Ni2ZnGa3 (C2/m, no. 12) by ML-r²SCAN → density of states at the Fermi level 0.307 per eV per atom
YMnO2(BO3) (P3c1, no. 158) by ML-r2SCAN+U → hole effective mass along the c axis 1.99 m_e
LaIrZn (Pnma, no. 62) by ML-r²SCAN → bare conduction-electron plasma energy E_p 3.48 eV
Bi2Sn3Se6 (Cmcm) by ML-r²SCAN → mean atomic volume 29.1 Å^3/atom